| Formula | Functional | Remark | Hole barrier from the first layer into the second [eV] |
|---|---|---|---|
| β-Al1.25In0.5Ga0.25O3/β-(AlxGa1−x)2O3 (x = 0.75), strained to β-Ga2O3 (010) | an ML model of a dielectric-dependent hybrid+SOC | this method failed a lab check | -0.02 |
| β-AlxIn1−xGaO3 (x = 0.5)/β-AlGaO3, strained to β-Ga2O3 (010) | an ML model of a dielectric-dependent hybrid+SOC | this method failed a lab check | 0.22 |
| β-Ga2O3/β-(AlxGa1−x)2O3 (x = 0.125), strained to β-Al0.25In0.25Ga1.5O3 (010) | an ML model of a dielectric-dependent hybrid+SOC | this method failed a lab check | -0.03 |
| β-Al0.75In0.5Ga0.75O3/β-AlIn0.25Ga0.75O3 on β-Al0.25Ga1.75O3(010) | an ML model of a dielectric-dependent hybrid+SOC | this method failed a lab check | 0.14 |
| β-(InxGa1−x)2O3 (x = 0.25)/β-(AlxGa1−x)2O3 (x = 0.75), strained to β-In0.25Ga1.75O3 (001) | an ML model of a dielectric-dependent hybrid+SOC | this method failed a lab check | 0.33 |
| La0.5Bi0.5Al0.25Sc0.75O3/SrZr0.5Sn0.5O3 on SrHf0.75Ti0.25O3(001) | an ML model of a dielectric-dependent hybrid+SOC | this method failed a lab check | 1.31 |
| SrSnO3/BaTi0.25Ge0.75O3 on SrTiO3(001) | an ML model of a dielectric-dependent hybrid+SOC | this method failed a lab check | -0.87 |
| La0.5Bi0.5Al0.5Sc0.5O3/barium titanate, strained to Y0.5Bi0.5GaO3 (001) | an ML model of a dielectric-dependent hybrid+SOC | this method failed a lab check | 0.67 |
| CaSnxGe1−xO3 (x = 0.75)/sodium antimonate, strained to SrTiO3 (001) | an ML model of a dielectric-dependent hybrid+SOC | this method failed a lab check | 0.24 |
| β-(AlxGa1−x)2O3 (x = 0.625)/β-Al0.25In0.25Ga1.5O3, strained to β-Al0.75Ga1.25O3 (−201) | an ML model of a dielectric-dependent hybrid+SOC | this method failed a lab check | -0.47 |
| β-Al1.25Ga0.75O3/β-Al0.5Ga1.5O3 on β-Ga2O3(001) | an ML model of a dielectric-dependent hybrid+SOC | this method failed a lab check | -0.20 |
| silver tantalate/BaSnxGe1−xO3 (x = 0.25), strained to CaZrO3 (001) | an ML model of a dielectric-dependent hybrid+SOC | this method failed a lab check | 0.43 |